Surrogate-model predictions

BaAg₂(112) on CuAl(112̄) by ML-estimated r2SCAN+rVV10 → work of separation 1.89 J/m²
ZrCoBi(100) on Na₃OCl(100) by ML-estimated r2SCAN+rVV10 → work of separation 1.58 J/m²
Cmcm YGe3(010) on I-4 ZnAl2Se4(100) by ML-estimated r2SCAN+rVV10 (remark: this method failed a lab check: work of separation) → work of separation 1.38 J/m²
TiRu(110) on nickel monoboride (010) by ML-estimated r2SCAN+rVV10 → work of separation 4.34 J/m²
zirconium(0001) deposited on tantalum nitride (112̄0) (ε-TaN type) by ML-estimated r2SCAN+rVV10 (remark: this method has passed no lab check, and failed one on pairs that react) → work of separation 4.12 J/m²
Pnma NiSi(111) on Fm-3m VH2(110) by ML-estimated r2SCAN+rVV10 → work of separation 2.89 J/m²
Pm-3m ScF3(100) on F-43m ZnSe(100) by ML-estimated r2SCAN+rVV10 → work of separation 0.91 J/m²
titanium disilicide (010) [Cmcm] on Co₂MnAl(100) by ML-estimated r2SCAN+rVV10 → work of separation 4.13 J/m²
cobalt aluminide (110) on nickel monosilicide (001) by ML-estimated r2SCAN+rVV10 → work of separation 3.57 J/m²
P-421c Pd4S(001) on R-3c Ga2O3(01-12) by ML-estimated r2SCAN+rVV10 (remark: this method failed a lab check: work of separation) → work of separation 1.93 J/m²
titanium monoxide (001) on FeNi(101) by ML-estimated r2SCAN+rVV10 → work of separation 2.64 J/m²
gallium(010) deposited on trigonal boria-structured boron oxide (011̄1) by ML-estimated r2SCAN+rVV10 (remark: this method failed a lab check: a work of adhesion's change between two substrates) → work of separation 0.19 J/m²